Machine-learning estimates, not calculations

According to ML-estimated r2SCAN+rVV10, a B2 ThTe(100)/matlockite-type BaHCl(001) stack (remark: this method failed a lab check: work of separation) has an interfacial work of separation of 0.5 J m⁻².
At the ML-estimated r2SCAN+rVV10 level, a tetragonal Ta2Si(101)/B2 NdHg(100) stack shows an interfacial work of separation of 2.9 J m⁻².
At the ML-estimated r2SCAN+rVV10 level, Cmcm ScSi(111) on Im-3m Na(100) shows an interfacial work of separation of 0.8 J m⁻².
According to ML-estimated r2SCAN+rVV10, a tetragonal Y2BiO2(001)/cubic ScPt3(100) stack has an interfacial work of separation of 3.6 J m⁻².
At the ML-estimated r2SCAN+rVV10 level, a cubic Co2MnSi(111)/rhombohedral KPrTe2(10-14) stack (remark: this method failed a lab check: work of separation) shows an interfacial work of separation of 1.7 J m⁻².
According to ML-estimated r2SCAN+rVV10, a full-Heusler Co2FeGa(100)/hexagonal PrBr3(10-11) stack (remark: this method failed a lab check: work of separation) has an interfacial work of separation of 0.8 J m⁻².
At the ML-estimated r2SCAN+rVV10 level, an orthorhombic NiSi(001)/cubic CoAl(110) stack shows an interfacial work of separation of 3.5 J m⁻².
According to ML-estimated r2SCAN+rVV10, I4/mmm Pt2Si(112) on P-3m1 La2O3(01-11) (remark: this method failed a lab check: work of separation) has an interfacial work of separation of 1.1 J m⁻².